Estimates, from a fitted model

For each compound: ML-estimated elastic constant C11 [gigapascals]; ML-estimated mean atomic volume [Å³]
HoNi2Br2O 108, 19.7
Sr(BrO3)2 56, 16.4
GdY 69, 33
PbBSe3 51, 24
K3BaTbBr8 31.5, 35
germanium monoxide 95, 15.0
Pb3MnNb2O9 158, 13.7
Mn0.98Mg0.01Ca0.004Ba0.006CO3 (space group R-3c) 220, 10.4
SrGeF4 93, 15.3
Cd0.4W0.6 284, 17.7
Mn5P3 203, 12.7
Ni2FeIn 148, 13.4
CaV2O 210, 13.9
TePO4 137, 13.3
Dy0.96Y0.04 72, 31
Rb2Sn0.8Sb0.2I5.95 16.3, 44